{"compound": "Ag(111)/monolayer WSi₂N₄", "method": "ML-r2SCAN+rVV10", "work of adhesion W_adh for rigid separation [J/m^2]": 0.45}
{"compound": "HfN(100)/monolayer GaS", "method": "ML-r2SCAN+rVV10", "work of adhesion W_adh for rigid separation [J/m^2]": 1.91}
{"compound": "CuZn(110)/monolayer ZrNCl", "method": "ML-r2SCAN+rVV10", "work of adhesion W_adh for rigid separation [J/m^2]": 0.28}
{"compound": "Ta(111)/monolayer BiOBr", "method": "ML-r2SCAN+rVV10", "work of adhesion W_adh for rigid separation [J/m^2]": 0.83}
{"compound": "monolayer WSSe (Se side down) on Ir(111)", "method": "ML-r2SCAN+rVV10", "work of adhesion W_adh for rigid separation [J/m^2]": 0.98}
{"compound": "Os(0001)/monolayer BiOI", "method": "ML-r2SCAN+rVV10", "work of adhesion W_adh for rigid separation [J/m^2]": 0.67}
{"compound": "Au(100)/monolayer Bi₂Se₃", "method": "ML-r2SCAN+rVV10", "work of adhesion W_adh for rigid separation [J/m^2]": 0.76}
{"compound": "monolayer WSe2 on Ru(10-10)", "method": "ML-r2SCAN+rVV10", "work of adhesion W_adh for rigid separation [J/m^2]": 1.32}
{"compound": "Ti(112̄0)/monolayer PtSe₂", "method": "ML-r2SCAN+rVV10", "work of adhesion W_adh for rigid separation [J/m^2]": 5.71}
{"compound": "Pt(111)/monolayer MoS₂", "method": "ML-r2SCAN+rVV10", "work of adhesion W_adh for rigid separation [J/m^2]": 1.22}
{"compound": "ZrC(100)/monolayer GaTe", "method": "ML-r2SCAN+rVV10", "work of adhesion W_adh for rigid separation [J/m^2]": 0.44}
{"compound": "monolayer ZrSe2 on ZrC(100)", "method": "ML-r2SCAN+rVV10", "work of adhesion W_adh for rigid separation [J/m^2]": 0.80}
{"compound": "Ni(111)/monolayer MoSi₂N₄", "method": "ML-r2SCAN+rVV10", "work of adhesion W_adh for rigid separation [J/m^2]": 0.52}
{"compound": "PdTe₂/monolayer PdSe₂", "method": "ML-r2SCAN+rVV10", "work of adhesion W_adh for rigid separation [J/m^2]": 0.30}
{"compound": "monolayer SnSe2 on CuZn(110)", "method": "ML-r2SCAN+rVV10", "work of adhesion W_adh for rigid separation [J/m^2]": 3.77}
{"compound": "NiSi₂(110)/monolayer Bi₂Se₃", "method": "ML-r2SCAN+rVV10", "work of adhesion W_adh for rigid separation [J/m^2]": 0.42}
{"compound": "Ti(101̄1)/monolayer h-BN", "method": "ML-r2SCAN+rVV10", "work of adhesion W_adh for rigid separation [J/m^2]": 1.86}
{"compound": "monolayer BiOCl on CoSi2(111)", "method": "ML-r2SCAN+rVV10", "work of adhesion W_adh for rigid separation [J/m^2]": 0.26}
{"compound": "Cd(0001)/monolayer Sb₂Te₃", "method": "ML-r2SCAN+rVV10", "work of adhesion W_adh for rigid separation [J/m^2]": 0.49}
{"compound": "Cd(101̄0)/monolayer PtTe₂", "method": "ML-r2SCAN+rVV10", "work of adhesion W_adh for rigid separation [J/m^2]": 0.52}
{"compound": "Pd(110)/monolayer MoSe₂", "method": "ML-r2SCAN+rVV10", "work of adhesion W_adh for rigid separation [J/m^2]": 1.47}
{"compound": "monolayer HfSe2 on Tl(10-10)", "method": "ML-r2SCAN+rVV10", "work of adhesion W_adh for rigid separation [J/m^2]": 0.48}
{"compound": "Re(0001)/monolayer TiS₃", "method": "ML-r2SCAN+rVV10", "work of adhesion W_adh for rigid separation [J/m^2]": 3.77}
{"compound": "VTe₂/monolayer GaS", "method": "ML-r2SCAN+rVV10", "work of adhesion W_adh for rigid separation [J/m^2]": 0.25}
{"compound": "As(011̄2)/monolayer Sb₂Te₃", "method": "ML-r2SCAN+rVV10", "work of adhesion W_adh for rigid separation [J/m^2]": 0.35}
{"compound": "As(0001)/monolayer TiS₃", "method": "ML-r2SCAN+rVV10", "work of adhesion W_adh for rigid separation [J/m^2]": 0.32}
{"compound": "Ta(111)/monolayer PtS₂", "method": "ML-r2SCAN+rVV10", "work of adhesion W_adh for rigid separation [J/m^2]": 6.67}
{"compound": "TiS₂/monolayer MoSe₂", "method": "ML-r2SCAN+rVV10", "work of adhesion W_adh for rigid separation [J/m^2]": 0.31}
{"compound": "monolayer arsenene on W(100)", "method": "ML-r2SCAN+rVV10", "work of adhesion W_adh for rigid separation [J/m^2]": 5.23}
{"compound": "TiTe₂/monolayer Sb₂Te₃", "method": "ML-r2SCAN+rVV10", "work of adhesion W_adh for rigid separation [J/m^2]": 0.26}
{"compound": "monolayer BiOBr on NiSi2(110)", "method": "ML-r2SCAN+rVV10", "work of adhesion W_adh for rigid separation [J/m^2]": 0.29}
{"compound": "Ti₃C₂Cl₂/monolayer WSSe (S side down)", "method": "ML-r2SCAN+rVV10", "work of adhesion W_adh for rigid separation [J/m^2]": 0.29}